Estimates for ideal, clean interfaces

Q: What does ML-r2SCAN+rVV10 give for NiAl(110) on Cu2O(111) (cuprite structure) (remark: this method failed a lab check: a work of adhesion's change between two substrates)?
A: The work of interfacial separation per unit area is 2.19 J m-2.

Task: estimate the ML-r2SCAN+rVV10 result for cubic AlP (100) on a cubic SrTiO3 (100) substrate.
Answer: interface separation energy 1.87 J m-2

Q: What does ML-r2SCAN+rVV10 give for Immm V3B4(110) on P63/mmc Tm(0001)?
A: The interface separation energy is 3.87 J m-2.

Task: estimate the ML-r2SCAN+rVV10 result for Fd-3m MgCu2(110) on P6/mmm SrPd5(0001).
Answer: interface separation energy 3.65 J m-2

Task: estimate the ML-r2SCAN+rVV10 result for hexagonal Pd2Ge (11-21) on a tetragonal Nb5Ge3 (110) substrate.
Answer: interface separation energy 3.5 J m-2

Q: What does ML-r2SCAN+rVV10 give for cubic YPd3 (110) on a hexagonal LaCu2 (10-10) substrate?
A: The interface separation energy is 3.44 J m-2.

Task: estimate the ML-r2SCAN+rVV10 result for cubic LaTe (100) on a tetragonal Pd4S (001) substrate.
Answer: interface separation energy 2.73 J m-2

Task: estimate the ML-r2SCAN+rVV10 result for hexagonal Nb5N6 (0001) on a cubic Au (111) substrate.
Answer: interface separation energy 2.64 J m-2

Q: What does ML-r2SCAN+rVV10 give for cubic Fe (110) on a cubic VRh3 (110) substrate?
A: The interface separation energy is 4.78 J m-2.

Q: What does ML-r2SCAN+rVV10 give for rhombohedral SbI3 (01-12) on a cubic RbI (110) substrate?
A: The interface separation energy is 0.23 J m-2.

Q: What does ML-r2SCAN+rVV10 give for orthorhombic Rb2Se3 (010) on a cubic MnSe (100) substrate?
A: The interface separation energy is 0.56 J m-2.

Q: What does ML-r2SCAN+rVV10 give for P4/mmm K2PtCl4(100) on Ibam Ba2ZnSb2(110)?
A: The interface separation energy is 0.52 J m-2.

Task: estimate the ML-r2SCAN+rVV10 result for trigonal IrGe4 (10-11) on a tetragonal MoSi2 (001) substrate.
Answer: interface separation energy 2.59 J m-2

Q: What does ML-r2SCAN+rVV10 give for cubic HoRh (110) on a cubic CsAu (110) substrate (remark: this method failed a lab check: work of separation)?
A: The interface separation energy is 1.12 J m-2.

Task: estimate the ML-r2SCAN+rVV10 result for cubic ScAl3 (100) on a cubic NbO (100) substrate.
Answer: interface separation energy 3.87 J m-2

Q: What does ML-r2SCAN+rVV10 give for I41/amd LuPO4(110) on I4/mmm K2MgH4(001)?
A: The interface separation energy is 0.35 J m-2.